Estimated by a model fitted to DFT

With estimated r2SCAN+rVV10, we obtain for the antifluorite Ir2P(111)/hexagonal Nb3Se4(10-10) interface a work of separation of 1.98 J/m².
With estimated r2SCAN+rVV10, we obtain for the orthorhombic Y4C5(100)/tetragonal Pt2Si(101) interface a work of separation of 2.08 J/m².
With estimated r2SCAN+rVV10, we obtain for the tetragonal Zr2Si(001)/orthorhombic PtGe2(010) interface a work of separation of 3.36 J/m².
Calculations on the cubic ZrN(100)/cubic Ge(100) interface with estimated r2SCAN+rVV10 (remark: this method failed a lab check: work of separation) yield a work of separation of 1.68 J/m².
Calculations on the monoclinic NbSb2(20-1)/hexagonal Cd(10-10) interface with estimated r2SCAN+rVV10 yield a work of separation of 1.12 J/m².
With estimated r2SCAN+rVV10, we obtain for Ca(111) on V-ended V2AlC(0001) (211 MAX structure) (remark: this method has passed no lab check, and failed one on pairs that react) a work of separation of 2.29 J/m².
With estimated r2SCAN+rVV10, we obtain for P63/mmc Ti2GaC(0001) on Pnnm OsP2(010) (remark: this method failed a lab check: work of separation) a work of separation of 5.6 J/m².
Calculations on the hexagonal WC(10-10)/hexagonal Hf3Al3C5(0001) interface with estimated r2SCAN+rVV10 yield a work of separation of 4.41 J/m².
Calculations on the 413 MAX phase AlTi4N3(0001)/hexagonal WSe2(0001) interface with estimated r2SCAN+rVV10 (remark: this method failed a lab check: work of separation) yield a work of separation of 1.68 J/m².
Calculations on the cubic LaCd(110)/hexagonal SrPd5(0001) interface with estimated r2SCAN+rVV10 yield a work of separation of 3.73 J/m².
With estimated r2SCAN+rVV10, we obtain for the tetragonal Ba2ZrO4(001)/PbFCl-type LaSF(101) interface a work of separation of 0.55 J/m².
Calculations on CuAu(101) on Zr-ended SrZrO3(101) (orthorhombic perovskite structure) with estimated r2SCAN+rVV10 (remark: this method failed a lab check: a work of adhesion's change between two substrates) yield a work of separation of 0.95 J/m².
With estimated r2SCAN+rVV10, we obtain for the hexagonal Zr5Si3(10-10)/perovskite Ti3AlN(110) interface a work of separation of 4.15 J/m².
Calculations on the hexagonal Mg(10-10)/cubic Mo3Ge(111) interface with estimated r2SCAN+rVV10 yield a work of separation of 2.63 J/m².
With estimated r2SCAN+rVV10, we obtain for P63/mmc Ti3Al(10-10) on Pnma IrGe(001) a work of separation of 4.03 J/m².
Calculations on the cubic NbN(100)/hexagonal BN(0001) interface with estimated r2SCAN+rVV10 (remark: this method failed a lab check: work of separation) yield a work of separation of 0.42 J/m².